Neural-network predictions for real and hypothetical materials (not simulated directly):

Formula, Space group, System, Functional, Remark, Result
Mg2MoO7Te, "P21, monoclinic", T/K = 300, ML-r²SCAN, -, heat capacity weighted anharmonic linewidth percent of frequency 2.6
C2VAl3, P63/mmc, -, ML-r²SCAN, -, states at Fermi level 0.27 per eV per atom
NaNi7Ag23KF48, "P-1, triclinic", -, ML-r2SCAN+U, -, magnetisation 0.05 T
Fe3BMo2O10, "Ima2, orthorhombic", -, ML-r2SCAN+U, -, magnetisation 0.01 T
VRu3O8 (100), "Cm, monoclinic", -, ML-r²SCAN, -, tensile surface stress averaged over directions 0.6 N/m
Mg4Sc5In4Ge13, P-6, -, ML-r²SCAN, -, rms Fermi velocity 5.1 ×10⁵ m/s
Ga2Se5, "Cc, monoclinic", -, ML-r2SCAN+rVV10 and r2SCAN, -, elastic constant (C44) 11 GPa
melt-quenched amorphous Al (ρ = 3.149 g/cm³), -, -, ML-r2SCAN+rVV10, a learned potential made the glass, mean bond length 2.31 Å
Ga2Er, "P6/mmm, hexagonal", -, ML-r²SCAN, -, reflectance (450 nm) 45 %
SnSrSe2, "Pmc21, orthorhombic", -, ML-r2SCAN+rVV10 and r2SCAN, -, largest longitudinal d 18 pC/N
AlCd2Te4Pt2, "P4mm, tetragonal", -, ML-r²SCAN, -, sunlight absorbed by an opaque piece 61 %
CuInHfTe3, Pnma, -, ML-r2SCAN+rVV10, -, estimated band gap with spin-orbit coupling 0.1 eV
Rb4SnTe3, I4/mcm, -, ML-r2SCAN+rVV10, -, gap slope with pressure -56 meV/GPa
cubic Nb3Ge(111) deposited on cubic SrTiO3(100), -, -, ML-r2SCAN+rVV10 with HSE06 band edges, this method failed a lab check, hole barrier 3.1 eV
Na7O2(PO4), Cc, -, ML-r²SCAN, -, electron density of states mass 0.5 m_e
PdIr3Sr2B4, "P-4m2, tetragonal", -, ML-r²SCAN, -, interband ε2 (1.25 eV) 17
IrScGe2, "Immm, orthorhombic", -, ML-r²SCAN, -, width of hyperbolic range 0.00 eV
Ge7H5NO5Sr, "P-4m2, tetragonal", -, ML-r2SCAN+rVV10, -, estimated gap slope with log volume 2.9 eV
LaZn5 on H-terminated diamond(110), -, -, ML-r2SCAN with HSE06 band edges, this method failed a lab check, hole barrier 0.8 eV
ordered Zr9Sc3In1.5Ga0.5Sb4, "P-62m, hexagonal", -, ML-r²SCAN, -, unscreened plasma energy of free electrons 2.2 eV
Ba2Mn3H2P4O16 (100), "P21/c, monoclinic", -, ML-r2SCAN+U, -, estimated gap at face 4.0 eV
rhombohedral GeSb2Te4(0001)/trigonal CdCl2(0001), -, -, ML-r2SCAN+rVV10, -, interface dipole 0.0 eV
Mn2InGeN, "Cmcm, orthorhombic", -, ML-r²SCAN, -, unscreened plasma energy of free electrons 2.8 eV
TiSb5, "Cc, monoclinic", -, ML-r2SCAN+rVV10, -, states at Fermi level with spin-orbit coupling 0.31 per eV per atom